Estimates for ideal, clean interfaces

Compound, Theory, Remark, Work of separation [J/m²]
K(110)/Ga₂O₃(0001) (corundum structure) interface, surrogate r2SCAN+rVV10, this method failed a lab check: a work of adhesion's change between two substrates, 1.4
Fd-3m Si(110) on R-3m Sr2NI(0001), surrogate r2SCAN+rVV10, -, 0.5
cubic Pt(111) deposited on orthorhombic Mg₂PN₃(100), surrogate r2SCAN+rVV10, this method failed a lab check: work of separation, 1.9
cubic Nb(110) deposited on orthorhombic LaCrO₃(110), surrogate r2SCAN+rVV10, this method failed a lab check: work of separation, 2.7
orthorhombic Nb₂C(011) deposited on cubic NiSi₂(110), surrogate r2SCAN+rVV10, -, 2.6
orthorhombic FeAs₂(101) deposited on tetragonal CdSnAs₂(100), surrogate r2SCAN+rVV10, -, 1.2
hexagonal Pm(0001) deposited on tetragonal LaOF(101), surrogate r2SCAN+rVV10, this method failed a lab check: work of separation, 1.2
hexagonal Ti(101̄0) deposited on orthorhombic Ca₂Sn(001), surrogate r2SCAN+rVV10, this method failed a lab check: work of separation, 1.9
Pt(111)/CaTiO₃(100) (orthorhombic perovskite structure) interface, surrogate r2SCAN+rVV10, this method failed a lab check: a work of adhesion's change between two substrates, 1.1
Ti(0001)/TiO₂(101) (anatase structure) interface, surrogate r2SCAN+rVV10, this method failed a lab check: a work of adhesion's change between two substrates, 3.3
cubic VIr₃(100) deposited on rhombohedral Bi₂Te₃(0001), surrogate r2SCAN+rVV10, this method failed a lab check: work of separation, 2
Pt(001) on SiO2(001) (α-cristobalite structure), surrogate r2SCAN+rVV10, this method failed a lab check: a work of adhesion's change between two substrates, 1.8
monoclinic CoGe(100) deposited on cubic TiC(100), surrogate r2SCAN+rVV10, -, 2.5
cubic ErMg(110) deposited on cubic NbC(100), surrogate r2SCAN+rVV10, -, 2.7
hexagonal Lu(101̄0) deposited on cubic Pt(100), surrogate r2SCAN+rVV10, -, 6
Ce(111)/TaN-terminated Ta₂N(112̄1) (ε-Fe2N structure) interface, surrogate r2SCAN+rVV10, "this method has passed no lab check, and failed one on pairs that react", 3.1
orthorhombic LaRh(010) deposited on tetragonal SrGa₄(101), surrogate r2SCAN+rVV10, -, 2
orthorhombic IrSi(101) deposited on SiC(110) [F4̄3m], surrogate r2SCAN+rVV10, this method failed a lab check: work of separation, 3.4
Fm-3m ThSe(100) on P63/mmc AuSn(10-11), surrogate r2SCAN+rVV10, -, 1.6
tetragonal Hf₂Ge(101) deposited on tetragonal AgGaS₂(101), surrogate r2SCAN+rVV10, this method failed a lab check: work of separation, 2
tetragonal Mo₂N(101) deposited on orthorhombic YGe(001), surrogate r2SCAN+rVV10, -, 3.1
trigonal Ta₂N(0001) deposited on orthorhombic BaCO₃(001), surrogate r2SCAN+rVV10, this method failed a lab check: work of separation, 0.8
Pnma Co2Si(001) on Pm-3m PdCu3(100), surrogate r2SCAN+rVV10, -, 3.5
tetragonal MgGeAs₂(110) deposited on tetragonal ThCl₄(101), surrogate r2SCAN+rVV10, -, 0.4